At the ML-DFT (r2SCAN) level, amorphous Ta41Ti31Si28 oxide (remark: a learned potential made the glass) shows an estimated band gap including tail states of 3.29 eV.

According to ML-DFT (r2SCAN), the orthorhombic Ge4 Lu6 Pt3 Si8 Sr1(100) surface (Amm2, No. 38) has a γ_surf of 1.06 J/m^2.

According to ML-r2SCAN+U, with HSE06's ε∞, orthorhombic Cl5 Mg4 V1 (Pmna, No. 53) has an εs of 7.6.

At the ML-r2SCAN with HSE06 band edges level, LuSi on GaN(000-1) (remark: this method failed a lab check) shows a Schottky barrier Φn of 0.65 eV.